Surrogate-model predictions

Within estimated r²SCAN+rVV10, PdCu$_{3}$(100) (Pm$\bar{3}$m) on a Sc$_{2}$O$_{2}$S(0001) (P6$_{3}$/mmc) substrate (remark: this method failed a lab check: work of separation) is found to have a work of separation of 0.96 J/m². Fdd2 Y3Ge5(001) on Cmcm CrB(010) was studied in estimated r²SCAN+rVV10, where its work of separation equals 4.47 J/m². CoGe$_{2}$(201) (Cmce) on a LaRh$_{2}$(100) (Fd$\bar{3}$m) substrate was studied in estimated r²SCAN+rVV10, where its work of separation equals 3.14 J/m². Ta$_{4}$N$_{5}$(001) (I4/m) on an AgCd$_{2}$GaS$_{4}$(100) (Pmn2$_{1}$) substrate was studied in estimated r²SCAN+rVV10 (remark: this method failed a lab check: work of separation), where its work of separation equals 1.32 J/m². Within estimated r²SCAN+rVV10, I41/amd Sn(110) on I41/amd LuPO4(100) (remark: this method failed a lab check: work of separation) is found to have a work of separation of 0.44 J/m². Within estimated r²SCAN+rVV10, Fm-3m TbTe(100) on Pm-3m Ti3InN(100) is found to have a work of separation of 2.04 J/m². Fm-3m Li2Te(110) on F-43m GaP(110) was studied in estimated r²SCAN+rVV10, where its work of separation equals 0.46 J/m². Within estimated r²SCAN+rVV10, Mg$_{3}$NF$_{3}$(100) (Pm$\bar{3}$m) on a LaOCl(001) (P4/nmm) substrate is found to have a work of separation of 0.53 J/m². Within estimated r²SCAN+rVV10, NbIr$_{3}$(110) (Pm$\bar{3}$m) on a Sr(0001) (P6$_{3}$/mmc) substrate is found to have a work of separation of 3.23 J/m². MnPd(001) (P4/mmm) on a LaH$_{2}$(111) (Fm$\bar{3}$m) substrate was studied in estimated r²SCAN+rVV10, where its work of separation equals 2.16 J/m². Within estimated r²SCAN+rVV10, Pd$_{4}$S(110) (P$\bar{4}$2$_{1}$c) on a Ti$_{2}$O(01$\bar{1}$1) (P$\bar{3}$m1) substrate is found to have a work of separation of 3.77 J/m². Within estimated r²SCAN+rVV10, V(110) on TiAl-ended Ti3AlN(001) (antiperovskite structure) (remark: this method has passed no lab check, and failed one on pairs that react) is found to have a work of separation of 3.72 J/m². Within estimated r²SCAN+rVV10, Ti$_{5}$Al$_{2}$C$_{3}$(0001) (R$\bar{3}$m) on a Nb$_{3}$Au(110) (Pm$\bar{3}$n) substrate is found to have a work of separation of 4.12 J/m². Within estimated r²SCAN+rVV10, Im-3m Fe(110) on P63/m Nb3S4(11-20) is found to have a work of separation of 2.07 J/m². Within estimated r²SCAN+rVV10, Pt$_{2}$Si$_{3}$(0001) (P6$_{3}$/mmc) on a SrPd$_{5}$(11$\bar{2}$1) (P6/mmm) substrate is found to have a work of separation of 3.4 J/m². PdAs$_{2}$(100) (Pa$\bar{3}$) on an YbIn(100) (Pm$\bar{3}$m) substrate was studied in estimated r²SCAN+rVV10, where its work of separation equals 2.4 J/m².